Surrogate-model predictions

4H-SiC in P6_3mc, La-H pair (La_C–H_i) / estimated HSE06 / binding energy (positive if they attract) (La_C(+2) + H_i(+1) → La_C–H_i(+3)): 0.63 eV